Approximate values: calculated results with some random noise added.

We report the approximate r²SCAN with HSE06 band edges Schottky barrier height for holes for IrSn on 4H-SiC(000-1) (remark: this method failed its lab check) as 1.40 eV.
Within approximate r²SCAN+rVV10 with HSE06 band edges, the Schottky barrier height for holes for a P-3m1 HfTe2 (0001)/R-3m NaN3 (01-12) stack (remark: this method failed a lab check: a barrier's change between two metals on one substrate) comes to 0.96 eV.
For TiAl on AlGaN2(000-1) (remark: this method failed its lab check), the Schottky barrier height for holes at the approximate r²SCAN with HSE06 band edges level of theory is 2.7 eV.
The approximate r²SCAN+rVV10 with HSE06 band edges Schottky barrier height for holes for a Cmcm ScGe (111)/P6_3mc CdS (10-10) stack (remark: this method failed a lab check: a barrier's change between two metals on one substrate) is about 2.2 eV.
For a system consisting of SrGe/O-terminated diamond (001) (remark: this method failed its lab check), the approximate r²SCAN with HSE06 band edges Schottky barrier height for holes is about 1.78 eV.
System: Fe3Si/BP (001) (remark: this method failed a lab check: a barrier's change between two contacts on one III–V crystal; this method failed a lab check: a barrier's change between two nitrides or other such compounds on Si or Ge); functional: approximate r²SCAN with HSE06 band edges; Schottky barrier height for holes: about 0.9 eV.
Approximate r²SCAN with HSE06 band edges puts the Schottky barrier height for holes for Ti2Ga3/ZnSe (001) (remark: this method failed its lab check) at about 1.95 eV.
Within approximate r²SCAN with HSE06 band edges, the Schottky barrier height for holes for MoN/α-Ga2O3 (11-20) (remark: this method failed its lab check) comes to 4.11 eV.
With the approximate r²SCAN with hybrid band edges functional, the hole barrier height for the Si0.2Ti0.8O2–SiGe interface (remark: a learned potential made the glass; this method failed its lab check) works out to about 3.33 eV.
With approximate r²SCAN with HSE06 band edges, the Schottky barrier height for holes for IrTe2/c-BN (110) (remark: this method failed its lab check) is about 2.61 eV.
Applied to W/diamond (001) (remark: this method failed its lab check), approximate r²SCAN with HSE06 band edges gives the Schottky barrier height for holes as 1.7 eV.
